Task: estimate the ML-r2SCAN+rVV10 result for K9Na3Ta4Te8S8 (#5).
Answer: electron effective mass 1.84 m_e

Q: What does ML-r2SCAN+rVV10 give for Pd(HF2)F3 (#15)?
A: The electron effective mass is 2.58 m_e.

Task: estimate the ML-r2SCAN+rVV10 result for Cs2PbI2Br2 (#139).
Answer: electron effective mass 0.36 m_e

Q: What does ML-r2SCAN, without spin-orbit coupling, over all directions give for SrCaGeS4 (#2)?
A: The electron effective mass is 0.95 m_e.

Q: What does ML-r²SCAN give for Y2W3O12 (Pba2)?
A: The electron effective mass is 1.82 m_e.

Task: estimate the ML-r²SCAN result for NaC2N3 (#14).
Answer: electron effective mass 6.4 m_e

Task: estimate the ML-r²SCAN result for RbSeO2F (P21/m).
Answer: electron effective mass 1.33 m_e

Task: estimate the ML-r²SCAN result for NaY5W12O32 (Pm).
Answer: electron effective mass 6.7 m_e

Task: estimate the ML-r²SCAN result for the strontium indium tantalum oxide SrInTaO5 (#155).
Answer: electron effective mass 0.51 m_e

Q: What does ML-r2SCAN+rVV10 give for C18H24N10O12Zn (#2)?
A: The electron effective mass is 9.4 m_e.

Task: estimate the ML-r2SCAN+U result for the strontium copper palladium oxide Sr7Cu16PdO24 (#12).
Answer: electron effective mass 4.4 m_e

Task: estimate the ML-r2SCAN+rVV10 result for the barium strontium iridium oxide Ba2SrIrO6 (#12).
Answer: electron effective mass 1.01 m_e

Q: What does ML-r²SCAN give for Ag8Cr3O12Br2 (#176)?
A: The electron effective mass is 4.3 m_e.

Q: What does ML-r²SCAN give for the sodium molybdenum iridium fluoride Na12Mo3IrF28 (#15)?
A: The electron effective mass is 30 m_e.

Task: estimate the ML-r2SCAN+rVV10 result for NpBr4B (#87).
Answer: electron effective mass 22.7 m_e

Q: What does ML-r2SCAN+rVV10 give for C6H28As4N2O20Zn4 (#2)?
A: The electron effective mass is 0.74 m_e.